Neural-network predictions for real and hypothetical materials (not simulated directly).

Q: What does ML-r2SCAN give for MgLuLa3S7 [R3m] (at 300 kelvin)?
A: The isotope-pure lattice thermal conductivity (LTC) is 1.67 W m-1 K-1.

Task: estimate the ML-r2SCAN+rVV10 result for Hg2CuS2NO2 [P21].
Answer: κ_L (avg., isotopically pure, 300 K, r2SCAN-BTE) 0.68 W m-1 K-1

Task: estimate the ML-r2SCAN result for UAg2Y2S6 [C2/m].
Answer: κ_L (avg., isotopically pure, 300 K, r2SCAN-BTE) 1.00 W m-1 K-1

Task: estimate the ML-r2SCAN+rVV10 result for AlO (aluminium(II) oxide) [C2/m].
Answer: κ_L (avg., isotopically pure, 300 K, r2SCAN-BTE) 34 W m-1 K-1

Q: What does ML-r2SCAN give for CuSe2O7 [P-1] (at 300 K)?
A: The isotope-pure lattice thermal conductivity (LTC) is 1.55 W m-1 K-1.

Task: estimate the ML-r2SCAN result for K2IrCl5·H2O [Pnma] (at 300 K).
Answer: isotope-pure lattice thermal conductivity (LTC) 0.67 W m-1 K-1

Task: estimate the ML-r2SCAN+rVV10 result for Hg3B12As12S2O [I-4] (at 300 kelvin).
Answer: isotope-pure lattice thermal conductivity (LTC) 6.5 W m-1 K-1

Task: estimate the ML-r2SCAN+rVV10 result for BiScS3 [P21/m] (at 300 K).
Answer: isotope-pure lattice thermal conductivity (LTC) 3.05 W m-1 K-1

Task: estimate the ML-r2SCAN+rVV10 result for ordered CuIn0.5Ga0.5TeSe [C2] (at 300 kelvin).
Answer: isotope-pure lattice thermal conductivity (LTC) 6.3 W m-1 K-1

Task: estimate the ML-r2SCAN+rVV10 result for BiNb6I2Cl17 [P63/mcm] (at 300 kelvin).
Answer: isotope-pure lattice thermal conductivity (LTC) 1.60 W m-1 K-1

Task: estimate the ML-r2SCAN result for BaAm2ZnS5 [I4/mcm] (temperature: 300).
Answer: κ_L (avg., isotopically pure, 300 K, r2SCAN-BTE) 1.34 W m-1 K-1

Q: What does ML-r2SCAN give for BiIrZr [F-43m]?
A: The κ_L (avg., isotopically pure, 300 K, r2SCAN-BTE) is 13.7 W m-1 K-1.

Q: What does ML-r2SCAN+rVV10 give for BaAl2Te2Se2 [Cccm] (at 300 K)?
A: The isotope-pure lattice thermal conductivity (LTC) is 1.57 W m-1 K-1.

Q: What does ML-r2SCAN give for IrO2Cl [I23] (at 300 kelvin)?
A: The isotope-pure lattice thermal conductivity (LTC) is 16.2 W m-1 K-1.

Q: What does ML-r2SCAN give for PdNaCsC2 [C2/m] (temperature: 300)?
A: The κ_L (avg., isotopically pure, 300 K, r2SCAN-BTE) is 4.4 W m-1 K-1.

Task: estimate the ML-r2SCAN result for ZrZn2F8 [C2/m] (at 300 kelvin).
Answer: isotope-pure lattice thermal conductivity (LTC) 2.42 W m-1 K-1